Estimated by a model fitted to DFT

We ran estimated r2SCAN+rVV10 on Pnma CaZrO3(010) on P4/nmm BiOI(001) and found that its W_sep is 0.49 J/m^2.
When Pm-3m PaIr3(100) on Pnma PtSi(011) is calculated with estimated r2SCAN+rVV10, the W_sep is 4.27 J/m^2.
We ran estimated r2SCAN+rVV10 on a cubic V₃Sb(110)/cubic YAg(100) stack and found that its W_sep is 3.26 J/m^2.
We ran estimated r2SCAN+rVV10 on an orthorhombic BaAu₂P₄(011)/trigonal SnSe₂(0001) stack and found that its W_sep is 0.48 J/m^2.
When Fm-3m Au(111) on Pm-3m HoTl(100) is calculated with estimated r2SCAN+rVV10, the W_sep is 3.2 J/m^2.
We ran estimated r2SCAN+rVV10 on a cubic BeS(110)/orthorhombic ZrO₂(100) stack and found that its W_sep is 0.92 J/m^2.
When Fm-3m InTe(100) on Pm-3m TmTl(111) is calculated with estimated r2SCAN+rVV10, the W_sep is 1.8 J/m^2.
When an orthorhombic Cu₂GeTe₃(010)/tetragonal HfH₂(101) stack is calculated with estimated r2SCAN+rVV10, the W_sep is 1.28 J/m^2.
We ran estimated r2SCAN+rVV10 on a hexagonal ScB₂(11-20)/cubic PdCu₃(110) stack and found that its W_sep is 3.87 J/m^2.
We ran estimated r2SCAN+rVV10 on a cubic ScSb(100)/orthorhombic FeAl₃Si₂(001) stack and found that its W_sep is 1.81 J/m^2.
We ran estimated r2SCAN+rVV10 on an orthorhombic W₂C(010)/hexagonal Re(10-10) stack and found that its W_sep is 5.5 J/m^2.
When a cubic PbSe(100)/cubic PbS(110) stack is calculated with estimated r2SCAN+rVV10, the W_sep is 0.45 J/m^2.
When a hexagonal Cr₂AlC(0001)/rhombohedral Fe₂O₃(0001) stack is calculated with estimated r2SCAN+rVV10 (remark: this method failed a lab check: work of separation), the W_sep is 3.45 J/m^2.
When a cubic LuRh₂(100)/monoclinic Cu₆Sn₅(001) stack is calculated with estimated r2SCAN+rVV10, the W_sep is 3.35 J/m^2.
When a cubic FeRh(110)/hexagonal V₂AlC(0001) stack is calculated with estimated r2SCAN+rVV10, the W_sep is 4.72 J/m^2.
When a monoclinic NbTe₂(10-1)/orthorhombic TaB(010) stack is calculated with estimated r2SCAN+rVV10, the W_sep is 2.44 J/m^2.
We ran estimated r2SCAN+rVV10 on an orthorhombic V₃B₄(112)/rhombohedral Bi₂Se₃(0001) stack (remark: this method failed a lab check: work of separation) and found that its W_sep is 1.13 J/m^2.
We ran estimated r2SCAN+rVV10 on a cubic V₃Sb(100)/cubic Rb₂PtCl₆(100) stack (remark: this method failed a lab check: work of separation) and found that its W_sep is 1.39 J/m^2.
We ran estimated r2SCAN+rVV10 on a cubic Ti₃AlN(100)/cubic YSe(100) stack and found that its W_sep is 1.87 J/m^2.
When a cubic ScPt(110)/cubic Cu(100) stack is calculated with estimated r2SCAN+rVV10, the W_sep is 2.91 J/m^2.
When a cubic HfC(100)/orthorhombic Ca₃SiO(100) stack is calculated with estimated r2SCAN+rVV10 (remark: this method failed a lab check: work of separation), the W_sep is 1.03 J/m^2.
When a tetragonal BaNb₇O₉(001)/cubic TiN(100) stack is calculated with estimated r2SCAN+rVV10, the W_sep is 2.4 J/m^2.
When Fm-3m Co2MnSi(110) on Fm-3m PtIn2(111) is calculated with estimated r2SCAN+rVV10, the W_sep is 2.2 J/m^2.
We ran estimated r2SCAN+rVV10 on a cubic NbIr₃(111)/cubic HoS(100) stack and found that its W_sep is 2.47 J/m^2.